Surrogate-model predictions

When a defect pair of a Ge-for-Al substitution and an interstitial Li atom in sapphire (aluminium oxide) is calculated with estimated hybrid DFT (HSE06), the binding energy (positive if they attract) (Ge_Al(+1) + Li_i(+1) → Ge_Al–Li_i(+2)) is -0.38 eV.
We ran ML-hybrid DFT (HSE06) on a defect pair of a Fe-for-La substitution and a Zr-for-Al substitution in rhombohedral perovskite lanthanum aluminum oxide (remark: shallow levels aren't counted) and found that its transition level above valence band (0/-1) is 4.68 eV.
When Li on Ge's site next to interstitial vanadium (V, which isn't a vacancy) in rutile GeO2 in P42/mnm is calculated with ML-estimated hybrid DFT (HSE06) (remark: shallow levels aren't counted), the transition level above valence band (+2/+1) is 0.33 eV.
We ran surrogate hybrid DFT (HSE06) on a defect pair of B on a lattice site and an interstitial F atom in diamond-cubic germanium in #227 and found that its binding energy (positive if they attract) (B_Ge(-1) + F_i(+1) → B_Ge–F_i(0)) is 0.72 eV.
We ran surrogate DFT (r2SCAN) on Si_i diffusion in zinc blende gallium(III) phosphide in #216 (charge state 0) and found that its migration barrier is 0.84 eV.
When a defect pair of a Ta-for-Ga substitution and interstitial O in β-gallia in #12 is calculated with ML-estimated hybrid DFT (HSE06) (remark: shallow levels aren't counted), the transition level below conduction band (+2/0) is 2.15 eV.
When a defect pair of a Ta-for-Zr substitution and interstitial Zr in m-zirconium oxide is calculated with ML-hybrid DFT (HSE06) (remark: shallow levels aren't counted), the transition level above valence band (+2/+1) is 4.11 eV.
We ran ML-predicted hybrid DFT (HSE06) on a defect pair of a Cl-for-O substitution and a Zn-for-Sc substitution in bixbyite scandium(III) oxide and found that its binding energy (positive if they attract) (Fermi level at mid-gap) is 1.45 eV.
When S on O's site next to interstitial Li in MgO in Fm-3m is calculated with ML-estimated hybrid DFT (HSE06), the binding energy (positive if they attract) (S_O(+2) + Li_i(+1) → S_O–Li_i(+3)) is -0.5 eV.
When a defect pair of an Ag-for-Si substitution and a Ge-for-Si substitution in 4H-silicon carbide in #186 is calculated with ML-hybrid DFT (HSE06) (remark: shallow levels aren't counted), the transition level above valence band (-2/-3) is 2.45 eV.
When a defect pair of a Li-for-B substitution and a vacancy on the N sublattice in hexagonal boron nitride is calculated with ML-estimated hybrid DFT (HSE06) (remark: shallow levels aren't counted), the transition level above valence band (+2/+1) is 0.03 eV.
When P on O's site next to P on Si's site in alpha-quartz SiO2 in P3221 is calculated with estimated hybrid DFT (HSE06), the binding energy (positive if they attract) (Fermi level at the valence band's top) is -0.89 eV.
We ran estimated hybrid DFT (HSE06) on N on O's site next to Ta on Sn's site in alpha-SnO in P4/nmm and found that its binding energy (positive if they attract) (N_O(-1) + Ta_Sn(+1) → N_O–Ta_Sn(0)) is 0.43 eV.
When a defect pair of a Na-for-Hf substitution and a Si-for-O substitution in hafnium dioxide (HfO2) in #29 is calculated with ML-predicted hybrid DFT (HSE06), the binding energy (positive if they attract) (Fermi level at the host's own trapped hole's level) is 3.37 eV.
We ran estimated hybrid DFT (HSE06) on a defect pair of a C-for-P substitution and a Ga-for-P substitution in cubic indium(III) phosphide in #216 (remark: shallow levels aren't counted) and found that its transition level above valence band (+3/+1) is 0.31 eV.
We ran ML-predicted hybrid DFT (HSE06) on a defect pair of a Mn-for-Zn substitution and an Y-for-Ga substitution in IGZO (InGaZnO4) in #10 (an ordered alloy) (remark: shallow levels aren't counted) and found that its transition level above valence band (+2/+1) is 0.48 eV.
When a defect pair of an O-for-Si substitution and a Pd-for-Si substitution in zinc blende Si0.5Ge0.5 (an ordered alloy) is calculated with ML-predicted hybrid DFT (HSE06), the binding energy (positive if they attract) (O_Si(+1) + Pd_Si(0) → O_Si–Pd_Si(+1)) is 0.66 eV.
When a defect pair of a N-for-O substitution and an interstitial Na atom in hafnium orthosilicate (HfSiO4) in #141 is calculated with surrogate hybrid DFT (HSE06), the binding energy (positive if they attract) (N_O(+4) + Na_i(+1) → N_O–Na_i(+5)) is -0.94 eV.
We ran ML-hybrid DFT (HSE06) on a defect pair of a S-for-As substitution and a vacancy on the Al sublattice in cubic aluminum arsenide and found that its binding energy (positive if they attract) (S_As(+1) + v_Al(-2) → S_As–v_Al(-1)) is 1.4 eV.
We ran surrogate hybrid DFT (HSE06) on Ni_i diffusion in hexagonal lanthanum(III) oxide in #164 (charge state +1) and found that its migration barrier is 0.69 eV.
We ran ML-predicted hybrid DFT (HSE06) on a defect pair of a Cl-for-As substitution and a P-for-As substitution in cubic gallium(III) arsenide and found that its binding energy (positive if they attract) (Cl_As(+2) + P_As(0) → Cl_As–P_As(+2)) is 0.03 eV.
We ran surrogate hybrid DFT (HSE06) on Be on In's site next to interstitial O in bixbyite In2O3 in Ia-3 and found that its binding energy (positive if they attract) (Be_In(0) + O_i(+1) → Be_In–O_i(+1)) is 1.77 eV.
When a defect pair of a Na-for-Cd substitution and a Ni-for-Cd substitution in zinc blende cadmium telluride is calculated with estimated hybrid DFT (HSE06), the binding energy (positive if they attract) (Na_Cd(-1) + Ni_Cd(0) → Na_Cd–Ni_Cd(-1)) is 0.09 eV.
We ran estimated hybrid DFT (HSE06) on a defect pair of a vacancy on the N sublattice and an interstitial C atom in wurtzite gallium(III) nitride and found that its binding energy (positive if they attract) (v_N(+1) + C_i(+2) → v_N–C_i(+3)) is 0.58 eV.